- ilmenite-type zinc metatitanate (0001) with a bismuth(0001) overlayer: ML-r2SCAN+rVV10 with HSE06 band edges Φ_Bn 2.25 eV
- orthorhombic perovskite-type strontium hafnate (001) with a lead(111) overlayer: ML-r2SCAN+rVV10 with HSE06 band edges Φ_Bn 2.07 eV
- Sb(0001) on KBr(001) (rock salt structure): ML-r2SCAN+rVV10 with HSE06 band edges Φ_Bn 3.12 eV
- rock salt-type sodium fluoride (110) with a tungsten(110) overlayer: ML-r2SCAN+rVV10 with HSE06 band edges Φ_Bn 2.53 eV
- BaO-terminated cubic perovskite-type barium zirconate (001) with a tungsten(110) overlayer: ML-r2SCAN+rVV10 with HSE06 band edges Φ_Bn 0.88 eV
- orthorhombic perovskite-type lanthanum indate (100) with a copper(111) overlayer: ML-r2SCAN+rVV10 with HSE06 band edges Φ_Bn 1.58 eV
- scheelite-type hafnium germanate (001) with a molybdenum(110) overlayer: ML-r2SCAN+rVV10 with HSE06 band edges Φ_Bn 1.95 eV
- rock salt-type sodium fluoride (001) with an aluminum(001) overlayer: ML-r2SCAN+rVV10 with HSE06 band edges Φ_Bn 2.99 eV
- orthorhombic perovskite-type sodium tantalate (010) with a titanium nitride (001) overlayer: ML-r2SCAN+rVV10 with HSE06 band edges Φ_Bn -0.11 eV
- rutile-type tin dioxide (101) with a niobium(110) overlayer: ML-r2SCAN+rVV10 with HSE06 band edges Φ_Bn -0.33 eV
- Ag(111) on Ga2O3(010) (β-gallia structure): ML-r2SCAN+rVV10 with HSE06 band edges Φ_Bn 1.49 eV
- scheelite-type calcium molybdate (112) with a titanium nitride (001) overlayer: ML-r2SCAN+rVV10 with HSE06 band edges Φ_Bn 0.34 eV